# Approximate values from a learned model for known or invented materials (not calculations)

With ML-r2SCAN+rVV10, we obtain for Tl2CoAgS4 in P-6m2, no. 187 a total magnetic moment per atom of 0.000 μ_B/atom.

With ML-DFT-r2SCAN, we obtain for Ba4Ni3Ge in P-3m1 a reflectivity at 550 nm of 44.8 %.